Machine-learning estimates for possibly hypothetical materials (not simulated directly).

## amorphous (SiO2)0.779(Y2O3)0.163(TiO2)0.058
ML-r2SCAN meta-GGA results
remark: a learned potential made the glass
predicted gap with tail states: 3.69 eV

## amorphous Si22Te53S25 (at.%)
ML-r2SCAN+rVV10 results
remark: a learned potential made the glass
mass density: 4.04 g/cc

## AsN4Zn3 in No. 164
ML-HSE06 hybrid DFT results
predicted band gap: 0.11 eV

## Mn2Ni4Te12Ti9 in No. 99
ML-r2SCAN+rVV10 results
G: 29.8 GPa